{"compound": "intermetallic CoNi5Pd12", "space_group": "Cmmm, orthorhombic", "method": "ML-r2SCAN", "ε″ (interband, 3 eV)": 10.4}
{"compound": "BaSrZrSiO6", "space_group": "P-3m1, trigonal", "method": "ML-r2SCAN shifted to the HSE06 gap", "absorption threshold for vertical transitions at α = 10 μm⁻¹ [eV]": 6.00}
{"compound": "intermetallic Mg6Zn5PdAu2", "space_group": "P4mm, tetragonal", "method": "ML-r2SCAN", "resistivity–mean free path product along the worst axis [×10⁻¹⁶ Ω m²]": 14.9}
{"compound": "barium tin oxide BaSn13O18", "space_group": "P-1, triclinic", "method": "ML-r2SCAN+U shifted to the HSE06 gap", "static electronic birefringence": 0.077}